A fitted model's guesses for materials that may not exist (not first-principles results):

According to ML-r2SCAN with HSE06 band edges, ReO3/c-BN(110) (remark: this method failed a lab check) has a Schottky barrier to the conduction band of 4.4 eV. At the ML-r2SCAN with HSE06 band edges level, La3Sn7/GaN(0001) (remark: this method failed a lab check) shows a Schottky barrier to the conduction band of 0.9 eV. According to ML-r2SCAN with HSE06 band edges, FeCo2Si on Si(111) (remark: this method failed a lab check) has a Schottky barrier to the conduction band of 0.5 eV. According to ML-r2SCAN with HSE06 band edges, ErH2/AlN(0001) (remark: this method failed a lab check; 4f levels left out) has a Schottky barrier to the conduction band of 1.3 eV.